Output of a DFT surrogate for materials that may not exist (not first-principles results):

ML-r²SCAN, quasi-harmonic to first order run on ScTi2PtP (space group I4/mcm) finished: r²SCAN orientation-averaged coefficient of linear thermal expansion at 300 K = 8.9 10⁻⁶/K
ML-r²SCAN run on LaHf7Cr3Si2B14 (space group I4mm) finished: αV/3 at 300 K = 6.2 10⁻⁶/K
ML-r²SCAN, quasi-harmonic to first order run on Fr2PdP2 (space group Cmcm) finished: r²SCAN orientation-averaged coefficient of linear thermal expansion at 300 K = 23.4 10⁻⁶/K
ML-r²SCAN, quasi-harmonic to first order run on Ba2Y2S5 (space group P2_1/m) finished: r²SCAN orientation-averaged coefficient of linear thermal expansion at 300 K = 11.9 10⁻⁶/K
ML-r²SCAN, quasi-harmonic to first order run on FeGaTeO6 (space group P-31c) finished: r²SCAN orientation-averaged coefficient of linear thermal expansion at 300 K = 7.3 10⁻⁶/K
ML-r²SCAN, quasi-harmonic to first order run on La3Al5O12 garnet finished: r²SCAN orientation-averaged coefficient of linear thermal expansion at 300 K = 7.0 10⁻⁶/K
ML-r²SCAN run on V3In (space group Pm-3n) finished: αV/3 at 300 K = 10.2 10⁻⁶/K
ML-r²SCAN, quasi-harmonic to first order run on Li3Pm2As3O12 (space group R-3m) finished: r²SCAN orientation-averaged coefficient of linear thermal expansion at 300 K = 8.7 10⁻⁶/K
ML-r²SCAN run on ordered Ga0.75Al1.25O3 (space group Ia-3d) finished: αV/3 at 300 K = 7.1 10⁻⁶/K
ML-r²SCAN, quasi-harmonic to first order run on ZrPtAu2 (space group Pmmn) finished: r²SCAN orientation-averaged coefficient of linear thermal expansion at 300 K = 11.5 10⁻⁶/K
ML-r²SCAN, quasi-harmonic to first order run on Mn4Te3O (space group P2_1/c) finished: r²SCAN orientation-averaged coefficient of linear thermal expansion at 300 K = 14.4 10⁻⁶/K
ML-r²SCAN run on GeCo (space group Pm-3m) finished: αV/3 at 300 K = 16.3 10⁻⁶/K
ML-r²SCAN, quasi-harmonic to first order run on Gd3ScO6 (space group Cmc2_1) finished: r²SCAN orientation-averaged coefficient of linear thermal expansion at 300 K = 8.8 10⁻⁶/K
ML-r²SCAN+rVV10, quasi-harmonic to first order run on BeAl7Cd3As3S10 (space group I-4m2) finished: r²SCAN orientation-averaged coefficient of linear thermal expansion at 300 K = 4.8 10⁻⁶/K
ML-r²SCAN, quasi-harmonic to first order run on Ba4Ca4TaSiAu (space group Cm) finished: r²SCAN orientation-averaged coefficient of linear thermal expansion at 300 K = 16.4 10⁻⁶/K
ML-r²SCAN, quasi-harmonic to first order run on Fe7Rh (space group P6/mmm) finished: r²SCAN orientation-averaged coefficient of linear thermal expansion at 300 K = 11.0 10⁻⁶/K
ML-r²SCAN, quasi-harmonic to first order run on UPtAl2 (space group Cmcm) finished: r²SCAN orientation-averaged coefficient of linear thermal expansion at 300 K = 9.2 10⁻⁶/K
ML-r²SCAN, quasi-harmonic to first order run on BaMg2Si2O7 (space group Pnma) finished: r²SCAN orientation-averaged coefficient of linear thermal expansion at 300 K = 11.2 10⁻⁶/K
ML-r²SCAN, quasi-harmonic to first order run on CrTiN2 (space group R-3m) finished: r²SCAN orientation-averaged coefficient of linear thermal expansion at 300 K = 6.5 10⁻⁶/K
ML-r²SCAN, quasi-harmonic to first order run on YTm3Ga12O24 (space group Ibam) finished: r²SCAN orientation-averaged coefficient of linear thermal expansion at 300 K = 6.5 10⁻⁶/K
ML-r²SCAN run on FeRu2 (space group P4/m) finished: αV/3 at 300 K = 8.5 10⁻⁶/K
ML-r²SCAN, quasi-harmonic to first order run on Zr3V3As4N2 (space group I41/amd) finished: r²SCAN orientation-averaged coefficient of linear thermal expansion at 300 K = 9.3 10⁻⁶/K
ML-r²SCAN run on SnMo2 (space group Fd-3m) finished: αV/3 at 300 K = 7.5 10⁻⁶/K
ML-r²SCAN, quasi-harmonic to first order run on ordered Zr0.8Ti0.2N (space group R-3m) finished: r²SCAN orientation-averaged coefficient of linear thermal expansion at 300 K = 7.4 10⁻⁶/K
ML-r²SCAN run on BaLaO(BO3) (space group P-4b2) finished: αV/3 at 300 K = 11.5 10⁻⁶/K
ML-r²SCAN, quasi-harmonic to first order run on MgRa3Si2 (space group P6_3/mmc) finished: r²SCAN orientation-averaged coefficient of linear thermal expansion at 300 K = 17.3 10⁻⁶/K
ML-r²SCAN, quasi-harmonic to first order run on YRuNiSi2 (space group I-4m2) finished: r²SCAN orientation-averaged coefficient of linear thermal expansion at 300 K = 8.1 10⁻⁶/K
ML-r²SCAN, quasi-harmonic to first order run on Ag8Sb (space group Cmcm) finished: r²SCAN orientation-averaged coefficient of linear thermal expansion at 300 K = 22.6 10⁻⁶/K
ML-r²SCAN run on InSnTe2 (space group Aea2) finished: αV/3 at 300 K = 18.5 10⁻⁶/K
ML-r²SCAN, quasi-harmonic to first order run on MoFeSi (space group Pnma) finished: r²SCAN orientation-averaged coefficient of linear thermal expansion at 300 K = 7.5 10⁻⁶/K
ML-r²SCAN run on Na3LiCd2Bi2O (space group Immm) finished: αV/3 at 300 K = 26.6 10⁻⁶/K
ML-r²SCAN run on Y2PdGe (space group P21/m) finished: αV/3 at 300 K = 11.1 10⁻⁶/K